{"compound": "Sb2SO2", "space_group": "Pnma, no. 62", "method": "ML-r2SCAN with spin–orbit coupling", "r2SCAN+SOC band gap [eV]": 1.48}